Wherever a method is named below, the value is a machine-learned estimate of what it would give, not a calculation or measurement. Some random noise has been added.

The neutral-state binding energy obtained with ML-predicted HSE06 for the Co_B substitutional defect paired with an extra Cl atom between lattice sites at nearest-neighbour distance in zinc-blende BAs is about 2.26 eV.
In the case of a single vanadium interstitial immediately neighbouring Co at an interstitial site in In0.5Ga0.5As, with In and Ga in alternate (001) planes (the real alloy is mostly random), the pair stabilization energy (energy saved by combining two neutral defects into a neutral complex) from ML-predicted HSE06 is about 1.6 eV.
Modelling the Mn_Al substitutional defect immediately neighbouring the Hf-on-La substitution in LaAlO3 with ML-predicted HSE06, one finds that the neutral-state binding energy is 0.8 eV.
The ML-predicted r2SCAN prediction for the best-site segregation energy (interface minus semiconductor interior) of substitutional Sb on the Ge site where La (fcc) meets Ge(110) (remark: an idealized interface) is -1.38 eV.
System: the 1NN complex of the Ge_Al substitutional defect with interstitial Ti in rhombohedral LaAlO3 (remark: all defects neutral); functional: ML-predicted HSE06; pairwise binding energy: 0.0 eV.
Property: neutral-state binding energy; system: a defect pair in monolayer WSe2 with P at a site normally held by Se next to one Bi atom in place of a host W atom; ML-predicted HSE06 value: about 0.36 eV.
Note on the Ag(001)/rutile-type SnO2(110) boundary decorated with 1.2e15 atoms/cm² of C (remark: this method failed a lab check: a work of adhesion's change between two substrates): relaxed interfacial work of separation with ML-predicted r2SCAN+rVV10 is 0.6 J/m2.
The ML-predicted r2SCAN value of the dopant segregation energy (best interface site relative to the semiconductor interior, negative if the interface is preferred) for the B_Si substitutional defect at the buried interface of Os-covered Si(001) (remark: an idealized interface) is -0.7 eV.
